Neural-network predictions for possibly hypothetical materials (not calculations)

compound	symmetry	functional	remark	result
CuPd2Ti2	Cmcm	ML-DFT-r2SCAN	-	B0 165 GPa
amorphous As17Ge9Si18Te56	-	ML-r2SCAN+rVV10	a learned potential made the glass	formation energy E_f 0.1 eV atom⁻¹
film of TaSb2(001) on IrO2(101)	-	ML-r2SCAN+rVV10	this method failed a lab check	ideal work of separation (W_sep) 3.8 J/m²
Pd2Rh3Sc2	R3m	ML-DFT-r2SCAN	-	B0 174 GPa